ML estimates for materials that may not exist (not first-principles results)

Within ML-r²SCAN, a (101̄1) slab of Be₃Nb₂N₃ (space group R3̄m) is found to have a WF of 3.76 eV.
KPa₃O₈ (space group Pmmn) was studied in ML-r2SCAN+rVV10, where its shear modulus equals 50 GPa.
Within ML-r²SCAN, a-SiO₂/a-HfO₂ (Al oxide layer) (remark: a learned potential made the glass; this method failed a lab check; the HfO2 is largely crystalline) is found to have a ΔV_th of 0.200 V.
Within ML-r²SCAN, MgMn₂ (space group Fd3̄m) is found to have a room-temperature resistivity of 48 micro-ohm cm.